Estimated by a model fitted to DFT

Within ML-estimated HSE06, Co interstitial [+1] in SiC in P63mc (4H) is found to have a diffusion barrier of 2.27 eV.

Vacancy-mediated W_Be (V_Be partner) [-1] in BeO in P63mc (wurtzite) was studied in ML-estimated r2SCAN, where its hopping barrier for long-range diffusion equals 2.66 eV.